Machine-learning estimates, not calculations

rock-salt MgO, Zr_Mg-Cl_i complex | estimated HSE06 | binding energy at E_F = the conduction band's bottom 0.75 eV
silicon, Te substituting for Si as a nearest neighbour of O occupying one Si site | ML-predicted HSE06 | binding energy (positive if they attract) (O_Si(0) + Te_Si(+2) → O_Si–Te_Si(+2)) 1.99 eV
zinc-blende ZnSe, mobile interstitial S carrying total charge +1 | estimated r2SCAN | activation energy for migration 0.67 eV
InGaZnO4 (space group P2/m), B_In substitutional defect with Y at a site normally held by In as its nearest neighbour, an ordered alloy | ML-predicted HSE06 (remark: shallow levels aren't counted) | energy of the +2/+1 transition above the valence band top 0.03 eV
monoclinic HfO2, Y on the Hf sublattice paired with a single Cd atom replacing Hf at nearest-neighbour distance | estimated HSE06 | binding energy with the Fermi level at the conduction band's bottom -0.32 eV
4H-SiC, B on Si's site next to Zn on Si's site | surrogate HSE06 (remark: shallow levels aren't counted) | transition level above valence band (0/-1) 0.44 eV
beta-Ga2O3, substitutional Ba on the Ga site adjacent to Be on the Ga sublattice | ML-predicted HSE06 (remark: shallow levels aren't counted) | 0/-1 level below the conduction band minimum 2.56 eV
Hf0.5Zr0.5O2 in hafnia's polar orthorhombic form, with Hf and Zr in alternate (001) planes, nearest-neighbor pair of a H_i interstitial and a Mg_Zr substitution | surrogate HSE06 (remark: shallow levels aren't counted) | thermodynamic +2/+1 level above the valence band 0.49 eV
rhombohedral perovskite LaAlO3, Ga_O-K_La complex | ML-estimated HSE06 | energy released by the reaction Ga_O(+5) + K_La(-2) → Ga_O–K_La(+3) 2.05 eV
θ-Al2O3, N_O-Se_O complex | ML-predicted HSE06 | association energy for N_O(+1) + Se_O(+2) → N_O–Se_O(+3) 1.25 eV
C (space group Fd-3m), As_C-Pd_C pair | estimated HSE06 (remark: shallow levels aren't counted) | location of ε(0/-1) above the valence band edge 3.05 eV
zinc-blende GaAs, Mg on the Ga site beside Li substituting for Ga | ML-HSE06 (remark: shallow levels aren't counted) | 0/-1 level relative to the VBM 0.1 eV
wurtzite BeO, +1 state of Pt(i) | ML-HSE06 | hopping barrier for long-range diffusion 1.22 eV
TiC (space group Fm-3m), vacancy-assisted Ru on C sites (with V_C), rock-salt | surrogate r2SCAN | migration barrier 4.78 eV
rutile GeO2, complex of Ga at an O site and Hf in place of one Ge atom | ML-estimated HSE06 (remark: shallow levels aren't counted) | (+3/+1) level measured from the valence band maximum 1.9 eV
CaF2 (space group Fm-3m), Cd on the Ca sublattice and one C atom in place of a host F atom on neighbouring sites | ML-HSE06 | binding energy (positive if they attract) (C_F(+3) + Cd_Ca(0) → C_F–Cd_Ca(+3)) 1.51 eV